Output of a DFT surrogate for real and hypothetical materials (not calculations):

crystal, symmetry, functional, result
NaTlCaO3, P21/m, ML-HSE06, electronic dielectric constant 4.0
Ba3 O8 Sn4 Sr1, No. 61, ML-HSE06, electronic dielectric constant 4.5
Sr2Ta2O7 (strontium pyrotantalate), No. 36, ML-r2SCAN, electronic dielectric constant 4.1
Ba4 S1 Se1 Te2, No. 139, ML-HSE06, electronic dielectric constant 5.0
Ge2 Ni1 O32 Ti13, No. 71, ML-r2SCAN+U and HSE06, electronic dielectric constant 6.3
Ba7 Be7 Ca1 S18 Zn3, No. 221, ML-r2SCAN and r2SCAN+rVV10, electronic dielectric constant 4.9
TlInSiS4, Pnma, ML-r2SCAN, electronic dielectric constant 5.8
Ga2 S5 V2, No. 164, ML-r2SCAN and r2SCAN+rVV10, electronic dielectric constant 7.6
Ag3 Cs2 F25 Mg10, No. 63, ML-r2SCAN, electronic dielectric constant 2.2
Nb2 O8 Ti1 Zn1, No. 2, ML-HSE06, electronic dielectric constant 5.1
Ag3 Ta1 Te4, No. 215, ML-r2SCAN, high-frequency dielectric constant ε_∞ (r2SCAN) 6.6
Fe2Sn3MoW3O18, P42nm, ML-HSE06, electronic dielectric constant 5.6
Ba1 Cr2 K2 O8, No. 44, ML-HSE06, electronic dielectric constant 2.9
Ba2 C6 Mg3 N12 Sr1, No. 174, ML-r2SCANh, electronic dielectric constant 3.2
AgC6F5, Cmcm, ML-HSE06, electronic dielectric constant 2.8
KGdSe2, R-3m, ML-r2SCAN and r2SCAN+rVV10, electronic dielectric constant 5.1
Be2 Ge1 N2 O1, No. 5, ML-HSE06, electronic dielectric constant 4.2
Ca4 H12 Na1 O28 P7, No. 12, ML-HSE06, electronic dielectric constant 2.4
KRbBaSnI6, P1, ML-r2SCAN and r2SCAN+rVV10, electronic dielectric constant 3.9
As2 Ga1 O6, No. 173, ML-HSE06, electronic dielectric constant 3.1
Cd2 O4 Pt1, No. 74, ML-r2SCAN, electronic dielectric constant 5.8
La1 O5 Sc1 Sr2, No. 1, ML-r2SCAN0, electronic dielectric constant 3.5
Ba1 Ge7 O24 Tm6, No. 11, ML-HSE06, electronic dielectric constant 3.2
Mg3As2 (magnesium arsenide), No. 167, ML-r2SCAN, electronic dielectric constant 8